Estimates for ideal, clean interfaces

At the ML-estimated r²SCAN+rVV10 level, Cmcm Fe3Al2Si4(001) on P63/mmc Mg(0001) shows a work of separation W_sep of 2 J/m^2. At the ML-estimated r²SCAN+rVV10 level, HfRu(110) (Pm-3m) deposited on Ti(10-11) (P6_3/mmc) shows a work of separation W_sep of 4.5 J/m^2. According to ML-estimated r²SCAN+rVV10, I4/mcm Ta2Ni(101) on P63/mmc Zn(0001) has a work of separation W_sep of 3.5 J/m^2. According to ML-estimated r²SCAN+rVV10, Pm-3m ZrRh3(110) on Fd-3m ZrW2(100) has a work of separation W_sep of 5.5 J/m^2. According to ML-estimated r²SCAN+rVV10, P63/mmc Nd(0001) on P6/mmm MgB2(0001) has a work of separation W_sep of 4.4 J/m^2. According to ML-estimated r²SCAN+rVV10, I-42d SiO2(001) on R3m Sb2TeSe2(0001) has a work of separation W_sep of 0.5 J/m^2. At the ML-estimated r²SCAN+rVV10 level, Hf2Si(211) (I4/mcm) deposited on YB2(10-11) (P6/mmm) shows a work of separation W_sep of 2.7 J/m^2. At the ML-estimated r²SCAN+rVV10 level, Zr(0001) (P6_3/mmc) deposited on RbF(100) (Fm-3m) (remark: this method failed a lab check: work of separation) shows a work of separation W_sep of 0.7 J/m^2. According to ML-estimated r²SCAN+rVV10, Os(0001) on La2O3(0001) (A-type sesquioxide structure) (remark: this method failed a lab check: a work of adhesion's change between two substrates) has a work of separation W_sep of 1.2 J/m^2. At the ML-estimated r²SCAN+rVV10 level, BAsO4(100) (I-4) deposited on SiC(100) (F-43m) shows a work of separation W_sep of 2.2 J/m^2. According to ML-estimated r²SCAN+rVV10, Fd-3m SrPd2(100) on P63/mmc NbSe2(0001) has a work of separation W_sep of 1.6 J/m^2. At the ML-estimated r²SCAN+rVV10 level, ScRh3(110) (Pm-3m) deposited on BaTiO3(110) (P4mm) (remark: this method failed a lab check: work of separation) shows a work of separation W_sep of 1.9 J/m^2. At the ML-estimated r²SCAN+rVV10 level, PtSn2(111) (Fm-3m) deposited on Co2FeGa(111) (Fm-3m) shows a work of separation W_sep of 2.8 J/m^2. According to ML-estimated r²SCAN+rVV10, TaRu(111) (P4/mmm) deposited on TiSi2(021) (Cmcm) has a work of separation W_sep of 4.3 J/m^2. According to ML-estimated r²SCAN+rVV10, Pmmn RuB2(110) on Fd-3m Si(100) (remark: this method failed a lab check: work of separation) has a work of separation W_sep of 2.4 J/m^2. According to ML-estimated r²SCAN+rVV10, Ni(111) on C(0001) (graphite structure) (remark: this method failed its lab check) has a work of separation W_sep of 0.4 J/m^2.